Estimated by a model fitted to DFT

## Rh(111) [Fm-3m]/Mo(110) [Im-3m] junction
ML-predicted r2SCAN+rVV10 results
work of separation per unit area: 5.6 J/m²

## Mg(0001) [P63/mmc]/LaPd3(110) [Pm-3m] junction
ML-predicted r2SCAN+rVV10 results
work of separation per unit area: 2.7 J/m²

## Pnma TiB(101) on I-42d SiO2(101)
ML-predicted r2SCAN+rVV10 results
remark: this method failed a lab check: work of separation
work of separation per unit area: 3 J/m²

## Sb(0001) bonded to rutile-type TiO2(101)
ML-predicted r2SCAN+rVV10 results
remark: this method failed a lab check: a work of adhesion's change between two substrates
interface separation energy: 0.3 J/m²

## Fm-3m Pd(100) on Pm-3m FeCo(110)
ML-predicted r2SCAN+rVV10 results
work of separation per unit area: 4.2 J/m²

## PbClF(001) [P4/nmm]/GaAs(110) [F-43m] junction
ML-predicted r2SCAN+rVV10 results
work of separation per unit area: 0.2 J/m²

## Hf2Si(101) [I4/mcm]/BaBr2(001) [Pnma] junction
ML-predicted r2SCAN+rVV10 results
remark: this method failed a lab check: work of separation
work of separation per unit area: 0.8 J/m²

## Pt2Si(112) [I4/mmm]/GeTe(100) [Fm-3m] junction
ML-predicted r2SCAN+rVV10 results
remark: this method failed a lab check: work of separation
work of separation per unit area: 1.4 J/m²